Values estimated by a neural network for real and hypothetical materials:

compound; symmetry; case; theory; remark; result
BaZn3N3H6F5; P1; -; ML-DFT-r2SCAN; -; hole effective mass 3.8 m0
non-crystalline SnO2–Al2O3–ZnO (72.1 mol% SnO2, 16.3 mol% Al2O3, 11.6 mol% ZnO); -; -; ML-DFT-r2SCAN; a learned potential made the glass; static dielectric constant 13.2
amorphous Al0.5Ti0.5O1.5N0.17 on InAs; -; -; ML-r2SCAN with hybrid band edges; "a learned potential made the glass; this method failed a lab check"; conduction band offset (Al0.5Ti0.5O1.5N0.17 relative to InAs) 2.29 eV
MgAl2O4; Cmcm; F on O's site, in the growth that favours it most; ML-r2SCAN with HSE06 band edges; further charges may be stable; defect formation energy at mid-gap 0.01 eV
Al2Mo3N; P4132; -; ML-DFT-PBEsol; -; formation energy per atom -0.41 eV/atom
GaKTe2(001) surface; C2/c; -; ML-r2SCAN+rVV10; -; E_vac − E_VBM 4.97 eV
β-Al0.25In0.5Ga1.25O3–β-AlInxGa1−xO3 (x = 0.25) heterointerface on a (001) β-Ga2O3 substrate; -; -; an ML model of a dielectric-dependent hybrid with spin–orbit coupling; this method failed a lab check; ΔE_v (β-Al0.25In0.5Ga1.25O3 relative to β-AlIn0.25Ga0.75O3) 0.33 eV
Al3AuMg2(10-10) surface; P63/mmc; -; ML-DFT-r2SCAN; -; surface energy γ 0.90 J/m²
GeSiS4; I-4; nickel atom occupying a silicon lattice site (Ni_Si); an ML model of the study of a defect (r2SCAN, against HSE06's band edges); further charges may be stable; defect formation enthalpy at mid-gap E_F under the growth conditions most favourable to the defect 1.61 eV
CdZn3Mg8Te12; Cc; at a temperature of 300 K; ML-r2SCAN+rVV10; -; κ_L (isotopically pure) 5.7 W m-1 K-1
InAg8(100) surface; I4/mmm; -; ML-DFT-r2SCAN; -; surface energy γ 0.98 J/m²
non-crystalline Ge39Se36Sb25; -; -; ML-DFT-r2SCAN; a learned potential made the glass; static dielectric constant 25.9
C12H13N2O8V; P-1; -; ML-r2SCAN+rVV10; -; electron band mass 7.8 m0
TiMn3S6(10-14) surface; R3; -; ML-DFT-r2SCAN; -; workfunction 5.56 eV
Tb3CuSiSe7; P63; -; ML-DFT-r2SCAN; -; high-frequency dielectric constant ε_∞ (r2SCAN) 7.97
SrCa2Se3; Immm; (013) surface; ML-r2SCAN+rVV10; -; surface energy γ 0.62 J/m²